Surrogate-model predictions

Fm-3m Fe3Al(110) on I4/m Nb5Se4(100) by ML-estimated r²SCAN+rVV10 → work of separation per unit area 1.6 J/m^2
Fm-3m Pt(100) on P-3m1 Co2AlSi2(01-11) by ML-estimated r²SCAN+rVV10 → work of separation per unit area 5.1 J/m^2